# Values estimated by a neural network

Formula; Symmetry; Method; Remark; Result
(In₂O₃)₀.₆₄(SiO₂)₀.₂₄₆(Al₂O₃)₀.₁₁₄ glass; -; ML-r2SCAN+rVV10; a learned potential made the glass; formation energy -2.15 eV/atom
As1 Co2 Mn2 Pt10 Sn3; P6₃/mmc; ML-DFT-r2SCAN; -; bulk modulus 179 GPa
Ge₃₆As₃₀Se₃₄ glass; -; ML-r2SCAN+rVV10; a learned potential made the glass; Young's modulus 31.9 GPa
Ag1 Au9 Pt2; P4/mmm; ML-DFT-r2SCAN; -; formation energy 0.00 eV/atom